Estimates for ideal, clean interfaces

| Compound | Theory | Remark | Interfacial work of separation [J/m²] |
|---|---|---|---|
| monoclinic As2Te3(001) with a hexagonal Re(10-10) overlayer | ML-predicted r2SCAN+rVV10 | this method failed a lab check: work of separation | 2.96 |
| cubic NaCl(100) with an orthorhombic SrHfO3(001) overlayer | ML-predicted r2SCAN+rVV10 | - | 0.51 |
| rock-salt KF(100) with a tetragonal CuMnAs(001) overlayer | ML-predicted r2SCAN+rVV10 | this method failed a lab check: work of separation | 0.46 |
| rhombohedral RbTmS2(10-14) with a rhombohedral RbSmS2(10-14) overlayer | ML-predicted r2SCAN+rVV10 | - | 0.99 |